ML estimates for materials that may not exist (not simulated directly)

Within ML-r2SCAN+rVV10, the Ru(11-20)/GaSe monolayer junction is found to have an energy per unit area to separate the interface into unrelaxed slabs of 1.6 J m⁻².

Within ML-r2SCAN+rVV10, monolayer GaSe on Sn(101) is found to have an energy per unit area to separate the interface into unrelaxed slabs of 0.3 J m⁻².